Estimates from a network trained on simulations for possibly hypothetical materials (not first-principles results).

CrCo₂Si₃Rh₁₅ in Pbcm, no. 57 by ML-r2SCAN → calculated density 10.7 g/cm3